Values estimated by a neural network for possibly hypothetical materials.

ML-r2SCAN run on amorphous P30.4Mg7.6O18.6N43.4 (remark: a learned potential made the glass) finished: static dielectric constant = 8.2
ML-r2SCAN run on amorphous germanium-arsenic-phosphorus-sulfur (20 at.% Ge, 25 at.% As, 35 at.% P and 20 at.% S) (remark: a learned potential made the glass) finished: static dielectric constant = 13.5
ML-r2SCAN run on amorphous silicon-arsenic-tellurium-sulfur (20 at.% Si, 13 at.% As, 29 at.% Te and 38 at.% S) (remark: a learned potential made the glass) finished: static dielectric constant = 9.5
ML-r2SCAN run on amorphous Si57N35B8 at 2.589 g/cm³ (remark: a learned potential made the glass) finished: static dielectric constant = 13.3
ML-r2SCAN run on amorphous Hf41Si39Al14Y6 oxide (remark: a learned potential made the glass) finished: static dielectric constant = 10.2
ML-r2SCAN run on amorphous Sb3S87Se10 (remark: a learned potential made the glass) finished: static dielectric constant = 5.33
ML-r2SCAN run on amorphous Zn-Ti-O (cation ratio Zn:Ti = 75:25) (remark: a learned potential made the glass) finished: static dielectric constant = 17.0
ML-r2SCAN run on amorphous Si26.5Ba5.8B4.2Ca1.9O50.5N11.1 (remark: a learned potential made the glass) finished: static dielectric constant = 6.96